{"formula": "(01-12) Ca2 O16 Ti7 surface", "sg": "R-3", "case": "from the bulk band edges", "xc": "ML-DFT (r2SCAN)", "VBM depth below vacuum [eV]": 7.19}
{"formula": "amorphous Ge22Te40S16As22", "xc": "ML-DFT (r2SCAN)", "remark": "a learned potential made the glass", "static k value": 17.4}
{"formula": "Ga5 Mg6 N15 Sc3 Y3", "sg": "Cc", "xc": "ML-DFT (r2SCAN)", "ΔEf [eV/atom]": -1.19}
{"formula": "Si0.9Al0.1O1.323N0.418 glass", "xc": "ML-r2SCAN+rVV10", "remark": "a learned potential made the glass", "Young's modulus E [GPa]": 110}
{"formula": "HoS(100) [Fm-3m] covered by Ra(110) [Im-3m], fit 2", "xc": "ML-r2SCAN+rVV10", "remark": "this method failed a lab check", "separation work [J m⁻²]": 0.60}
{"formula": "FeSi-type PdGa", "case": "pair of Ga_Pd and Pd_Ga antisite defects, charge: 0", "xc": "ML-DFT (r2SCAN)", "formation energy of a pair of neighbouring anti-site defects [eV]": 1.94}
{"formula": "Y5Si3 on top of InAlP2(110)", "xc": "ML-DFT (r2SCAN)", "interfacial energy [J m⁻²]": -0.92}
{"formula": "Ge16Se76S8 glass", "xc": "ML-r2SCAN+rVV10", "remark": "a learned potential made the glass", "volumetric mass density [g/cm3]": 4.02}
{"formula": "(001) Ag1 Nb1 Rb2 S4 surface", "sg": "Fddd", "xc": "ML-r2SCAN+rVV10", "VBM depth below vacuum [eV]": 4.86}
{"formula": "SrLi2YS2", "sg": "P-6m2", "case": "(11-20) surface", "xc": "ML-DFT (r2SCAN)", "Ead of H using r²SCAN [eV]": -0.94}
{"formula": "Bi2O2Se(112) [I4/mmm] covered by TiTe2(0001) [P-3m1], fit 2", "xc": "ML-r2SCAN+rVV10", "remark": "this method failed a lab check", "separation work [J m⁻²]": 0.38}
{"formula": "Rh", "sg": "I4/mmm", "case": "dilute Ge solute", "xc": "ML-DFT (r2SCAN)", "solution energy relative to the elemental solute [eV]": -0.71}